triclinic Ba2C4S4N4 (P-1, #2) was studied in ML-r2SCAN, where its me* equals 2.28 mₑ.
monoclinic HfBCNH3Cl5 (P21/m, #11) was studied in ML-r2SCAN+rVV10, where its me* equals 8.5 mₑ.
Within ML-HSE06 with spin-orbit coupling where it matters, over all directions, rhombohedral Sn2ZrHfO6 (R-3m, #166) is found to have a me* of 0.57 mₑ.
cubic RhLaF6 (Fm-3m, #225) was studied in ML-r2SCAN, where its me* equals 1.75 mₑ.
monoclinic AcLaK2Te4 (P2/m, #10) was studied in ML-r2SCAN+rVV10, where its me* equals 0.60 mₑ.
hexagonal Li4CrSbAu2S4 (P63, #173) was studied in ML-r2SCAN, where its me* equals 1.42 mₑ.
Within ML-HSE06 with spin-orbit coupling where it matters, over all directions, YHoMg2In2Se6 (P21/c) is found to have a me* of 0.63 mₑ.
Within ML-r2SCAN+rVV10, monoclinic C10H18OS4 (P21, #4) is found to have a me* of 6.9 mₑ.
Na2H13C2N11 (P31) was studied in ML-r2SCAN+rVV10, where its me* equals 0.99 mₑ.
Within ML-r2SCAN+rVV10, WO(PO4) (P21) is found to have a me* of 1.48 mₑ.
Within ML-r2SCAN+rVV10, orthorhombic potassium hexachlorostannate (Fmmm, #69) is found to have a me* of 0.79 mₑ.
Within ML-r2SCAN, monoclinic SnKCs3O4 (Cc, #9) is found to have a me* of 0.44 mₑ.
Within ML-r2SCAN+rVV10, monoclinic GePbBr3Cl (C2/m, #12) is found to have a me* of 0.49 mₑ.
monoclinic SrNb2O21As6 (C2/m, #12) was studied in ML-r2SCAN, where its me* equals 1.55 mₑ.
Within ML-r2SCAN, monoclinic Mg2PaNa3Se6 (C2/m, #12) is found to have a me* of 23.9 mₑ.
monoclinic NaBa3F11 (Cm, #8) was studied in ML-r2SCAN, where its me* equals 13.9 mₑ.